Estimated by a model fitted to DFT

At the surrogate HSE06 level, a complex of Ca in place of one Zn atom and Sn on the Ga site in crystalline InGaZnO4, with Ga and Zn ordered in rows shows an equilibrium binding energy at the conduction band's bottom of 0.02 eV.
At the ML-predicted HSE06 level, Cu on Si's site next to Sc on Si's site in 4H-SiC shows a reaction energy gain for Cu_Si(0) + Sc_Si(0) → Cu_Si–Sc_Si(0) of 0.39 eV.
At the estimated HSE06 level, indium at a zinc site next to magnesium at a zinc site in wurtzite ZnO shows a pair binding energy for a Fermi level at the conduction band's bottom of -0.01 eV.
At the ML-HSE06 level, substitutional N on the O sublattice next to a V_Si vacancy in α-quartz SiO2 [P3221] shows a binding energy of the -5 complex of -2.43 eV.
At the estimated HSE06 level, a complex of a Mg_Al substitution and Na in place of one La atom in rhombohedral LaAlO3 shows a pair binding energy at total charge 0 of 0.71 eV.
According to surrogate HSE06, the Bi_Si-Li_i pair in diamond cubic Si has a Fermi-level-dependent binding energy at the conduction band's bottom of 0.18 eV.
At the ML-estimated HSE06 level, an O vacancy beside Hf at a Sc site in bixbyite Sc2O3 shows a binding energy (positive if they attract) (Hf_Sc(0) + v_O(0) → Hf_Sc–v_O(0)) of 0.44 eV.
According to ML-predicted HSE06, a complex of sulfur at an oxygen site and a Te_O substitution in alpha-quartz GeO2 [P3121] has a binding energy (positive if they attract) (S_O(+1) + Te_O(+1) → S_O–Te_O(+2)) of 1.34 eV.
At the surrogate HSE06 level, one Cu atom in an interstitial position in the first coordination shell of an extra Li atom between lattice sites in monoclinic HfO2 shows a complex binding energy for total charge -2 of 0.32 eV.
According to ML-HSE06, Na in place of one Ga atom paired with a Cl_i interstitial in wurtzite GaN has a fixed-charge binding energy (q = 0) of 1.56 eV.
At the estimated HSE06 level, the O monovacancy with a single W atom replacing Al as its nearest neighbour in alpha-Al2O3 shows a binding energy for all-neutral constituents of 1.69 eV.
According to ML-HSE06, P in place of one C atom next to Te substituting for C in cubic diamond (C) has a binding energy with the Fermi level at mid-gap of -1.54 eV.
According to surrogate HSE06, a complex of a vacancy on the O sublattice and one Mg atom in place of a host La atom at nearest-neighbour separation in hexagonal La2O3 [P-3m1] has an equilibrium binding energy at mid-gap of 0.75 eV.
At the ML-HSE06 level, a single O vacancy immediately neighbouring W substituting for Ti in rutile (TiO2) shows an association energy for W_Ti(0) + v_O(+1) → W_Ti–v_O(+1) of 0.33 eV.
At the ML-predicted HSE06 level, a nearest-neighbor pair of a Cr_i interstitial and Ti in place of one Zr atom in monoclinic ZrO2 shows a binding energy (positive if they attract) (Ti_Zr(0) + Cr_i(+3) → Ti_Zr–Cr_i(+3)) of 0.43 eV.
According to ML-predicted HSE06, cadmium at a gallium site next to fluorine replacing an oxygen atom in β-Ga2O3 has a binding energy when E_F lies at mid-gap of 0.81 eV.